Calculated results with some random noise added

{"compound": "2H-AlN", "system": "interstitial H beside a Ge_Al substitution", "method": "approximate HSE06", "neutral binding energy [eV]": 3.8}
{"compound": "4H-SiC", "space_group": "P63mc", "system": "nearest-neighbor pair of Ti in place of one Si atom and substitutional Cl on the C sublattice", "method": "approximate HSE06", "binding energy (positive if they attract) (Cl_C(-1) + Ti_Si(0) → Cl_C–Ti_Si(-1)) [eV]": 0.79}
{"compound": "α-Al2O3", "space_group": "R-3c", "system": "C_Al-Y_Al complex", "method": "approximate HSE06", "binding energy (positive if they attract) (C_Al(-1) + Y_Al(0) → C_Al–Y_Al(-1)) [eV]": 1.04}
{"compound": "monoclinic HfO2", "space_group": "P21/c", "system": "N on O's site next to interstitial H", "method": "approximate HSE06", "binding energy in the neutral charge state [eV]": 5.13}
{"compound": "c-Si", "system": "Bi_Si-Sb_Si complex", "method": "approximate HSE06", "E_B (neutral) [eV]": 0.29}
{"compound": "monoclinic ZrO2", "space_group": "P21/c", "system": "Cl on O's site next to interstitial F", "method": "approximate HSE06", "remark": "the host may rearrange around Cl_O(+3); F_i(+1) can rearrange into a lower defect; F_i can rearrange into a lower defect", "pair binding energy for a Fermi level at the host's own trapped hole's level [eV]": 1}
{"compound": "bixbyite Y2O3", "system": "Ca replacing an Y atom paired with a vacant O site", "method": "approximate HSE06", "energy gain upon Ca_Y(-1) + v_O(+2) → Ca_Y–v_O(+1) [eV]": 1.35}
{"compound": "beta-Ga2O3", "system": "S atom occupying an O site beside C replacing an O atom", "method": "approximate HSE06", "complex binding energy, C_O(0) + S_O(0) → C_O–S_O(0) [eV]": 1.61}